1. Ag3Te2Se (Immm), pair of Se_Ag and Ag_Se antisite defects, charge: 0: ML-DFT (r2SCAN) formation energy of a pair of neighbouring anti-site defects 1.23 eV
2. Ti3Zr3Ge5 (C2/m), (100)-oriented surface: an ML model of the study of adsorption in HSE06+D4 (starting from r2SCAN's structures) adsorption energy E_ads of OH calculated using HSE06 with the D4 dispersion correction -2.19 eV